amorphous SiO2/HfO2 with an oxide layer of 50% Mg and 50% Mo
functional: ML-DFT (r2SCAN)
remark: a learned potential made the glass; this method failed a lab check; the HfO2 is largely crystalline
threshold shift: -0.234 V

a-SiO$_2$/(Pb,Sc)O$_x$/a-HfO$_2$ (Pb:Sc = 50:50 in the interlayer)
functional: ML-DFT (r2SCAN)
remark: a learned potential made the glass; this method failed a lab check; the HfO2 is largely crystalline
threshold shift: -0.571 V

a-SiO$_2$/(Sn,Zr)O$_x$/a-HfO$_2$ (Sn:Zr = 50:50 in the interlayer)
functional: ML-DFT (r2SCAN)
remark: a learned potential made the glass; this method failed a lab check; the HfO2 is largely crystalline
threshold shift: -0.101 V

a-SiO$_2$/(Be,Tm)O$_x$/a-HfO$_2$ (Be:Tm = 50:50 in the interlayer)
functional: ML-DFT (r2SCAN)
remark: a learned potential made the glass; this method failed a lab check; the HfO2 is largely crystalline
threshold shift: -0.133 V

amorphous SiO$_2$/HfO$_2$ stack with a layer of boron oxide at a cation areal density of 10.9×10¹⁴ cm⁻²
functional: ML-DFT (r2SCAN)
remark: a learned potential made the glass; this method failed a lab check; the HfO2 is largely crystalline
threshold shift: -0.140 V

amorphous SiO2/HfO2 with an oxide layer of 75% Yb and 25% Al
functional: ML-DFT (r2SCAN)
remark: a learned potential made the glass; this method failed a lab check; the HfO2 is largely crystalline
threshold shift: -0.186 V

a-SiO$_2$/(Lu,In)O$_x$/a-HfO$_2$ (Lu:In = 50:50 in the interlayer)
functional: ML-DFT (r2SCAN)
remark: a learned potential made the glass; this method failed a lab check; the HfO2 is largely crystalline
threshold shift: -0.173 V